Estimated by a model fitted to DFT

Fd-3m NdMg2(100) on Pm-3m AuZn(110) by ML-predicted r2SCAN+rVV10 -> work of separation W_sep 2.32 J m⁻²